Machine-learning estimates

At the ML-r²SCAN+rVV10 level, amorphous Co47B33Mg20 oxynitride with 6% N (remark: a learned potential made the glass) shows a mean bond length of 1.859 Å.
According to ML-r²SCAN+rVV10, amorphous Si68Cu22Sr10 oxynitride with 77% N (remark: a learned potential made the glass) has a mean bond length of 1.981 Å.